# Approximate values from a learned model for possibly hypothetical materials (not calculations)

## Rh2Co3Sn (P-3m1), (01-11) facet
ML-r2SCAN results
E_surf: 1.78 J/m^2

## Zn2MnAl3S8 (R-3m), (0001) facet
ML-r2SCAN results
E_surf: 0.66 J/m^2

## MnAl2F6 (Pnma), (101) facet
ML-r²SCAN+U results
E_surf: 0.53 J/m^2

## SrYbHfI5Cl2 (P2/m), (103) surface
ML-r²SCAN+D4 results
E_surf: 0.15 J/m^2

## Ni3ScLaO6 (R3m), (11-20) facet
ML-r2SCAN results
E_surf: 1.22 J/m^2

## Mg2CuTe3 (Cc), (010) surface
ML-r²SCAN+rVV10 results
E_surf: 0.46 J/m^2

## CaCoF5 (P2_12_12_1), (001) facet
ML-r²SCAN+U results
E_surf: 0.47 J/m^2

## Ti4CSb3 (P6_3/mmc), (10-10) facet
ML-r2SCAN results
E_surf: 1.00 J/m^2

## Bi3AsTe6 (R3m), (0001) facet
ML-r²SCAN+rVV10 results
E_surf: 0.16 J/m^2

## Fe5B2As (I4/mcm), (321) surface
ML-r2SCAN results
E_surf: 1.74 J/m^2

## Au3P (Pnma), (010) surface
ML-r2SCAN results
E_surf: 0.59 J/m^2

## GeAs2Se4 (R3m), (0001) facet
ML-r²SCAN+rVV10 results
E_surf: 0.19 J/m^2

## Bi11PdSi24 (C2), (110) surface
ML-r2SCAN results
E_surf: 0.65 J/m^2

## Mg5Sr2O7 (Cmc2_1), (010) facet
ML-r2SCAN results
E_surf: 1.22 J/m^2

## Ta11Pd4 (P4_2/mnm), (111) facet
ML-r2SCAN results
E_surf: 2.63 J/m^2

## CuTi10N8 (P1), (1-34) facet
ML-r2SCAN results
E_surf: 1.73 J/m^2

## Sr2SnSb3 (Pm), (102) facet
ML-r²SCAN+rVV10 results
E_surf: 0.55 J/m^2

## Hf2Ag (I4/mmm), (103) facet
ML-r2SCAN results
E_surf: 1.83 J/m^2

## Ba3YIn2O6 (P-3m1), (01-12) surface
ML-r2SCAN results
E_surf: 0.54 J/m^2

## C6H6N2O4S (P2_1), (001) facet
ML-r²SCAN+rVV10 results
E_surf: 0.15 J/m^2

## Zn3Ga2Al3 (Immm), (013) surface
ML-r2SCAN results
E_surf: 0.68 J/m^2

## ThMn2Si2 (I4/mmm), (112) facet
ML-r2SCAN results
E_surf: 1.61 J/m^2

## CaZnC (P4/nmm), (001) facet
ML-r2SCAN results
E_surf: 0.58 J/m^2

## BeSiO3 (Cc), (010) facet
ML-r2SCAN results
E_surf: 1.31 J/m^2